Machine-learning estimates, not calculations

Within surrogate HSE06, a chlorine substitutional on nitrogen next to a carbon substitutional on nitrogen in BN (boron nitride) [F-43m] is found to have an E_bind for (C_N–Cl_N)^{+} formed from C_N^{-} + Cl_N^{2+} (energy released on pairing) of 1.57 eV. The hydrogen interstitial next to a lithium substitutional on silicon in alpha-quartz silica was studied in surrogate HSE06 (remark: shallow levels aren't counted), where its ε(-/0) − Ev equals 2.58 eV. A substitutional tin impurity next to a substitutional silicon impurity in Ge (germanium) was studied in surrogate HSE06, where its E_bind for (Si_Ge–Sn_Ge)^{0} formed from Si_Ge^{0} + Sn_Ge^{0} (energy released on pairing) equals 0.01 eV. Nb on Cu's site next to interstitial Mn in Cu2O [Pn-3m] was studied in ML-estimated HSE06, where its E_bind for (Nb_Cu–Mn_i)^{+} formed from Nb_Cu^{+} + Mn_i^{0} (energy released on pairing) equals 0.95 eV. Within ML-predicted HSE06, Sn on Al's site next to Ti on Al's site in wurtzite AlN [P63mc] (remark: shallow levels aren't counted) is found to have an ε(2-/-) − Ev of 5.42 eV. A tungsten substitutional on hafnium next to a carbon substitutional on oxygen in m-hafnium oxide was studied in ML-predicted HSE06 (remark: shallow levels aren't counted), where its Ec − ε(3-/2-) equals 0.05 eV. Na on Ge's site next to O on Ge's site in α-quartz GeO2 [P3121] was studied in ML-HSE06, where its E_bind for (Na_Ge–O_Ge)^{2-} formed from Na_Ge^{2-} + O_Ge^{0} (energy released on pairing) equals 2.39 eV. Within ML-predicted HSE06, an indium substitutional on carbon next to a boron substitutional on silicon in 4H-silicon carbide is found to have an E_bind for n-type limit, EF = Ec (energy released on pairing) of 0.44 eV. Cobalt diffusing interstitially in anatase titanium dioxide (q=+2) was studied in estimated HSE06, where its migration barrier equals 0.85 eV. Within ML-predicted HSE06, a scandium substitutional on gallium next to a magnesium substitutional on gallium in GaAs (gallium arsenide) is found to have an E_bind for (Mg_Ga–Sc_Ga)^{-} formed from Mg_Ga^{-} + Sc_Ga^{0} (energy released on pairing) of 0 eV. S on O's site next to interstitial Be in hexagonal La2O3 [P-3m1] was studied in ML-predicted HSE06, where its E_bind for (S_O–Be_i)^{2+} formed from S_O^{0} + Be_i^{2+} (energy released on pairing) equals 0.31 eV. The manganese interstitial next to an indium substitutional on hafnium in hafnon (hafnium silicate) was studied in ML-predicted HSE06 (remark: shallow levels aren't counted), where its ε(0/+) − Ev equals 3.64 eV. Interstitial Be next to interstitial Cl in zinc-blende ZnSe [F-43m] was studied in ML-predicted HSE06, where its E_bind for (Be_i–Cl_i)^{+} formed from Be_i^{2+} + Cl_i^{-} (energy released on pairing) equals 1.21 eV. Within ML-predicted HSE06, the hydrogen interstitial next to a zinc substitutional on zirconium in monoclinic zirconia (remark: shallow levels aren't counted) is found to have an ε(3-/-) − Ev of 4.59 eV. A lanthanum substitutional on gallium next to a carbon substitutional on nitrogen in GaN (gallium nitride) was studied in estimated HSE06 (remark: shallow levels aren't counted), where its ε(3+/5+) − Ev equals 0.23 eV. Within surrogate r2SCAN, iodine diffusing interstitially in GaP (gallium phosphide) (q=+3) is found to have a migration barrier of 1.66 eV. The lithium interstitial next to a substitutional silver impurity in Si (silicon) was studied in estimated HSE06, where its E_bind for neutral pair from neutral constituents (energy released on pairing) equals 1.2 eV. Carbon diffusing interstitially in bixbyite indium oxide (q=+4) was studied in surrogate HSE06, where its migration barrier equals 1.69 eV. Titanium diffusing interstitially in zinc-blende ZnS (q=+4) was studied in surrogate r2SCAN, where its migration barrier equals 1.92 eV. A copper substitutional on gallium next to a carbon substitutional on gallium in β-gallium oxide [C2/m] was studied in estimated HSE06, where its E_bind for Fermi level at the host's own trapped hole's level (energy released on pairing) equals 0.57 eV. Within ML-r2SCAN, nickel diffusing interstitially in diamond-cubic carbon (q=+2) is found to have a migration barrier of 0.93 eV. Within ML-HSE06, a niobium substitutional on tungsten next to a germanium substitutional on tungsten in 2H-tungsten diselenide [P63/mmc] is found to have an E_bind for (Ge_W–Nb_W)^{0} formed from Ge_W^{0} + Nb_W^{-} + h⁺ (energy released on pairing) of -0.02 eV. Within ML-HSE06, arsenic diffusing interstitially in bixbyite scandium oxide (q=-1) is found to have a migration barrier of 1.18 eV. Ge on Sr's site next to Zn on Sr's site in tetragonal SrTiO3 [I4/mcm] was studied in ML-HSE06, where its E_bind for (Ge_Sr–Zn_Sr)^{2-} formed from Ge_Sr^{0} + Zn_Sr^{2-} (energy released on pairing) equals 0.26 eV.